Machine-learning estimates for known or invented materials.

non-crystalline Sn$_{65}$Ge$_{26}$Zr$_{9}$ | ML-r2SCAN (remark: a learned potential made the glass) | zero-frequency dielectric constant: 27
amorphous Zr83Si17 oxynitride with 50% N | ML-r2SCAN (remark: a learned potential made the glass) | zero-frequency dielectric constant: 26